# ML estimates (not simulated directly)

| Formula | Symmetry | System | Theory | Remark | Result |
|---|---|---|---|---|---|
| amorphous indium-arsenic-antimony-tellurium (59 at.% In, 9 at.% As, 27 at.% Sb and 5 at.% Te) | - | - | ML-r2SCAN | a learned potential made the glass | static dielectric constant 31.4 |
| monoclinic K<sub>7</sub>In(V<sub>2</sub>O<sub>7</sub>)<sub>4</sub> | C2 | - | ML-r2SCAN | - | bulk modulus 32.1 GPa |
| monolayer GeS on Ni(100) | - | - | ML-r²SCAN+rVV10 with HSE06 band edges | this method failed a lab check | electron barrier 0.88 eV |
| Fr2SnAs2 | Ibam | - | ML-HSE06 | - | mean electron mass 0.37 m_e |
| C10H6BrNO2 | P-1 | (110) surface | ML-r²SCAN+U | - | surface energy 0.07 J/m2 |
| ZnTe(110)/Er interface | - | - | ML-r²SCAN with HSE06 band edges | this method failed a lab check; 4f levels left out | electron barrier 0.60 eV |
| LiMgIrH6 | P-43m | - | ML-r2SCAN | - | shear modulus 36.3 GPa |
| monoclinic C<sub>13</sub>H<sub>12</sub>N<sub>4</sub>O<sub>4</sub> | P2<sub>1</sub> | - | ML-HSE06 | - | predicted band gap 2.98 eV |
| amorphous Sb62Sr21Ti9Al8 oxide | - | - | ML-r2SCAN | a learned potential made the glass | formation energy -2.30 eV/atom |
| amorphous B40Al26Fe17Ge17 oxide | - | - | ML-r²SCAN+rVV10 | a learned potential made the glass | formation energy -2.47 eV/atom |
| orthorhombic BaZn<sub>2</sub>P<sub>2</sub> | Pmm2 | vacancy on the Zn sublattice | ML-r²SCAN with HSE06 band edges | further charges may be stable | transition level above valence band (0/-1) 0.04 eV |
| triclinic Gd<sub>3</sub>Ti<sub>17</sub>Si<sub>3</sub>Ge<sub>2</sub> | P-1 | - | ML-PBEsol | - | phonon-limited resistivity at 300 K 165 μΩ cm |
| junction between β-In<sub>0.5</sub>Ga<sub>1.5</sub>O<sub>3</sub> and β-Al<sub>0.5</sub>In<sub>0.25</sub>Ga<sub>1.25</sub>O<sub>3</sub>, (001) orientation, at the in-plane lattice constant of β-Ga<sub>2</sub>O<sub>3</sub> | - | - | an ML model of a dielectric-dependent hybrid + SOC | this method failed a lab check | electron barrier from the first layer into the second 0.53 eV |
| orthorhombic Pb<sub>7</sub>Al<sub>16</sub>HfO<sub>40</sub> | Fmm2 | (101) face | ML-r2SCAN | - | surface energy 1.22 J/m2 |
| hexagonal BiN<sub>2</sub> | P6/mmm | - | ML-r2SCAN | - | energy of formation 0.26 eV/atom |
| amorphous Mg-Al-Ta-O (cation ratio Mg:Al:Ta = 52:42:6) | - | - | an ML model of a learned potential | - | density 3.45 g/cm³ |